interface of GaAs with InGaAs (81.25% In), strained to GaSb (110) by ML-HSE06 + SOC (remark: this method failed a lab check) -> conduction-band edge of In₀.₈₁₂₅Ga₀.₁₈₇₅As above that of GaAs -0.01 eV
cubic LuMg(110) with a cubic Na(100) overlayer by ML-r²SCAN+rVV10 (remark: this method failed a lab check) -> interface separation energy 0.88 J m-2